# Neural-network predictions for real and hypothetical materials (not first-principles results)

orthorhombic SbO(AsO₄) (space group P2₁2₁2₁), substitutional S impurity at the Sb site by ML-r2SCAN with HSE06 band edges (remark: further charges may be stable) => ε(+/0) − Ev 2.59 eV
Pt(001) coating on ZrO2-terminated BaZrO₃(001) (cubic perovskite structure) by ML-r2SCAN+rVV10 with HSE06 band edges => n-SBH 2.36 eV
monoclinic GaFeN₂ (space group P2₁/c) by ML-HSE => clamped-ion dielectric permittivity ε(∞) 7.43
rhombohedral Sr₃Bi₂Al₂O₃ (space group R32), at 300 K by ML-r²SCAN => kL (no isotope scattering) 2.01 W/m-K